Values estimated by a neural network for real and hypothetical materials (not calculations):

ML-r2SCAN with HSE06 band edges predicts that a carbon-for-oxygen substitution (CO) in Ag2MgGeO4 (space group I-4) (remark: further charges may be stable) has a transition level above valence band (+1/0) of 1.08 eV. ML-r2SCAN with HSE06 band edges gives a nitrogen-for-oxygen substitution (NO) in kotoite (magnesium orthoborate) (remark: further charges may be stable) a transition level above valence band (+1/0) of 0.46 eV. ML-DD-RSH-CAM predicts that interstitial tin (Sn(i)) in Ba2Sn (space group Pnma) (remark: further charges may be stable) has a transition level above valence band (+1/0) of 0.13 eV. ML-HSE06 hybrid DFT gives Zr on Sc's site in Sc2Se3 (space group Fddd) (remark: further charges may be stable) a transition level above valence band (+1/0) of 1.41 eV.